- LiCoGaF6 (space group P42nm, No. 102): ML-r2SCAN+U shifted to the HSE06 gap long-wavelength refractive-index anisotropy 0.0208
- Rb6Cd2O5 (space group Cm): ML-r2SCAN+rVV10 shifted to the HSE06 gap long-wavelength refractive-index anisotropy 0.103